Estimates, from a fitted model

For each compound: ML-estimated melting point [kelvins]; ML-estimated Debye temperature Θ_D [K]; ML-estimated bulk modulus [GPa]
Cu4 Ge6 Ir7: 1407 260 189
Ni2S3: 1119 400 96
SnTe0.94Cl0.06: 958 190 36.5
Fe3.3S0.7Sn0.3: 1302 310 128
MgAs: 1315 320 54
Br1 Cl2 Cs1 [R-3m]: 455 120 9.3
LuHC2: 1640 370 106
Mg1 P4 Tb2 Zn2: 1677 350 72
Cl18 La2 Rb8 Te1: 848 160 15.4
F6 Nd1 Rb3: 1257 220 31.3
Ba2 Se9 Ti2 Zn3: 1289 210 31.2
Mn2 O9 Sr3 Zr1: 2035 530 150
Zn2Bi [Fm-3m]: 594 150 48.3
Sb1 Se4 Tl3: 675 110 20.1
Al9 Eu26 Os8: 1094 170 39.4
KSnBr3: 573 140 15.7
Mo2 Ni5 [C2/c]: 1614 440 229
Cd3 O8 Sb2: 1594 380 147
Ag3 Sb1 Te3: 730 110 25.2
Si1 Zr3: 2060 310 115
Ba1 S2 Sm1: 2155 260 57
Cl3 In1: 681 170 13.4
K3GaSe3 [R3m]: 1004 180 19.5